# ML estimates for materials that may not exist

When Sc3WC3 (space group Cmcm) is calculated with ML-r²SCAN, the plasma frequency is 2.53 eV.

When Ru3Lu on amorphous Al2O3 is calculated with ML-r²SCAN (remark: a learned potential made the glass), the unrelaxed work of separation is 2.67 J/m².

We ran ML-r²SCAN+rVV10 with HSE06 band edges on an orthorhombic NaMgF₃ (001)/cubic ScNiBi (110) stack and found that its valence offset (film less substrate) is -7.25 eV.

When MgZn3Te4 (space group P42/nnm) is calculated with ML-r²SCAN, the hole mass is 0.64 m_e.

When melt-quenched amorphous 27.7Al₂O₃·54SiO₂·18.2Ta₂O₅ is calculated with ML-r²SCAN (remark: a learned potential made the glass), the estimated gap with tail states is 3.78 eV.

We ran ML-r²SCAN on Fr₁₀Na₃Al₅Ag₂F₃₀ (space group Cmc2₁) and found that its electron effective mass is 0.54 electron masses.

We ran ML-r²SCAN on NiPtGa (space group P-3m1) and found that its estimated band gap is 0.00 eV.

We ran ML-r²SCAN+U on MgO₂ (space group P2₁/c) and found that its electron effective mass is 1.94 electron masses.

When a K (110)/ThO₂ (110) stack is calculated with ML-r²SCAN+rVV10 (remark: this method failed a lab check), the work of separation is 0.59 J/m².

When melt-quenched amorphous 53.2ZrO₂·31.2TiO₂·11.6Al₂O₃·4Y₂O₃ is calculated with ML-r²SCAN with HSE06's shift (remark: a learned potential made the glass; this method failed a lab check), the estimated Tauc gap is 4.41 eV.

We ran ML-r²SCAN+rVV10 with HSE06 band edges on a fluorine-on-sulfur substitution in Bi₂S₃ (space group R-3m) (defect formation energy minimized over growth conditions) (remark: further charges may be stable) and found that its formation energy with Fermi level in mid gap is 0.10 eV.

We ran ML-r²SCAN on Hg₅Se₄S (space group R3m) and found that its mean linear thermal expansion at 300 K is 5.2 ppm/K.

We ran ML-r²SCAN on LiMo3O2Pb2 (space group P21/m) and found that its bulk modulus is 65 GPa.

We ran ML-r²SCAN+rVV10 with HSE06 band edges on Pm-3m YAg(111) on P63/mmc YCuO2(11-22) (remark: this method failed a lab check) and found that its electron barrier is 1.22 eV.

When amorphous SiO2/HfO2 with an oxide layer of 50% Ga and 50% Ge is calculated with ML-r²SCAN (remark: a learned potential made the glass; this method failed a lab check; the HfO2 is largely crystalline), the threshold shift is 0.069 V.

We ran ML-HSE06+SOC on In0.125Ga0.875As0.6875P0.3125/Al0.375Ga0.625As0.75Sb0.25 on GaAs(001) (remark: this method failed a lab check) and found that its electron barrier from the first layer into the second is 0.30 eV.